Surrogate-model predictions

{"compound": "zinc-blende SiGe", "system": "iodine–boron defect pair (IGe–BGe), ordered alloy", "method": "estimated hybrid DFT (HSE06)", "remark": "shallow levels aren't counted", "transition level above valence band (+1/0) [eV]": 0.75}
{"compound": "m-zirconia", "system": "germanium–copper defect pair (GeZr–CuZr)", "method": "estimated hybrid DFT (HSE06)", "remark": "shallow levels aren't counted", "transition level above valence band (-2/-3) [eV]": 3.04}
{"compound": "polar orthorhombic hafnium oxide", "space_group": "Pca2₁, #29", "system": "rhenium–rhenium defect pair (ReHf–ReHf)", "method": "ML-estimated hybrid DFT (HSE06)", "remark": "shallow levels aren't counted", "transition level above valence band (-2/-3) [eV]": 5.07}
{"compound": "B4 zinc oxide", "system": "zinc–indium defect pair (ZnO–InZn)", "method": "surrogate hybrid DFT (HSE06)", "remark": "shallow levels aren't counted", "transition level above valence band (+3/+2) [eV]": 1.26}